Output of a DFT surrogate for materials that may not exist

ML-r2SCAN meta-GGA predicts that Na4TeO5 (I4) has an electronic dielectric permittivity εel (r2SCAN meta-GGA) of 2.86.
ML-r2SCAN meta-GGA gives Zn₃In₇Ge₃N₁₃ (P6₃) an electronic dielectric permittivity εel (r2SCAN meta-GGA) of 7.06.
ML-r2SCAN meta-GGA gives Be₉Tl₂Zn₃Se₁₅ (Fdd2) an electronic dielectric permittivity εel (r2SCAN meta-GGA) of 6.80.
ML-HSE06 hybrid DFT predicts that Lu₂ZnS₄ (Fd3̄m) has an optical dielectric constant of 5.51.
ML-HSE06 hybrid DFT predicts that CrFeO₃ (Ia3̄) has an optical dielectric constant of 5.67.
ML-r2SCAN+U and HSE06 gives CuTiVO5 (C2/c) an optical dielectric constant of 6.31.
ML-r2SCAN meta-GGA predicts that CsNaTa₂O₆ (P4/mmm) has an electronic dielectric permittivity εel (r2SCAN meta-GGA) of 4.96.
ML-HSE06 hybrid DFT gives Sb2O2(SO3) (Aem2) an optical dielectric constant of 3.83.
ML-r2SCAN and r2SCAN+rVV10 predicts that ZnHgTe₂ (Pc) has an optical dielectric constant of 10.2.
ML-r2SCAN meta-GGA predicts that ThMg₈Zn₃S₁₃ (Imma) has an electronic dielectric permittivity εel (r2SCAN meta-GGA) of 5.44.
ML-HSE06 hybrid DFT predicts that nickel tungstate (P2₁/c) has an optical dielectric constant of 5.60.
ML-r2SCAN+U and HSE06 predicts that Co3(AsO4)2 (P21/c) has an optical dielectric constant of 3.42.
ML-r2SCAN and r2SCAN+rVV10 predicts that Na₂LiPSe₄ (Amm2) has an optical dielectric constant of 4.66.
ML-r2SCAN meta-GGA predicts that C₆H₁₆N₂O₆ (P2₁) has an electronic dielectric permittivity εel (r2SCAN meta-GGA) of 2.41.
ML-HSE06 hybrid DFT gives LiErTe6As4O2 (P21/c) an optical dielectric constant of 13.6.
ML-r2SCAN meta-GGA gives Be₈Zn₁₆C₉N₄ (P4̄b2) an electronic dielectric permittivity εel (r2SCAN meta-GGA) of 8.7.
ML-r2SCAN meta-GGA gives SrTa₂Zn₃O₉ (P2₁) an optical dielectric constant of 4.17.
ML-HSE06 hybrid DFT predicts that Ni₂V₃O₈ (P6₃mc) has an optical dielectric constant of 5.76.
ML-r2SCAN meta-GGA gives In2TeSe2 (C2/m) an optical dielectric constant of 8.3.
ML-r2SCAN meta-GGA gives CdBeSe₂ (Pna2₁) an electronic dielectric permittivity εel (r2SCAN meta-GGA) of 6.06.
ML-r2SCAN meta-GGA predicts that GaAl₃P₄ (P4̄3m) has an electronic dielectric permittivity εel (r2SCAN meta-GGA) of 7.90.
ML-r2SCAN meta-GGA gives HfSn₂O₆ (I4/mmm) an electronic dielectric permittivity εel (r2SCAN meta-GGA) of 4.19.
ML-r2SCAN+U and HSE06 gives K2AlZnCr2F14 (P3m1) an optical dielectric constant of 2.27.
ML-r2SCAN meta-GGA predicts that HfOTe (P4/nmm) has an electronic dielectric permittivity εel (r2SCAN meta-GGA) of 9.2.